Estimates for ideal, clean interfaces

Within ML-estimated r²SCAN+rVV10, I-42m Cu2CdSnTe4(101) on P63mc GaN(11-20) is found to have a work of separation W_sep of 0.8 J m-2.
P63/mmc Tm(0001) on Im-3m W(111) was studied in ML-estimated r²SCAN+rVV10, where its work of separation W_sep equals 4.01 J m-2.
the Pnnm Zr2Se(100)/Pm-3m Fe4N(100) interface was studied in ML-estimated r²SCAN+rVV10, where its work of separation W_sep equals 3.19 J m-2.
Within ML-estimated r²SCAN+rVV10, P4/mmm TiAl(001) on P63/mmc Ti(10-11) is found to have a work of separation W_sep of 4.51 J m-2.
Within ML-estimated r²SCAN+rVV10, the Pm-3m PdCu3(110)/Pm-3m TiIr3(110) interface is found to have a work of separation W_sep of 5.12 J m-2.
the Pm-3m LaCd(110)/P6_3/mmc Hf(0001) interface was studied in ML-estimated r²SCAN+rVV10, where its work of separation W_sep equals 2.51 J m-2.
the Cmcm NiB(010)/I-4 Ni3P(110) interface was studied in ML-estimated r²SCAN+rVV10, where its work of separation W_sep equals 3.79 J m-2.
Within ML-estimated r²SCAN+rVV10, the P4_2/mnm TaO2(110)/Pnma PdSi(011) interface is found to have a work of separation W_sep of 1.7 J m-2.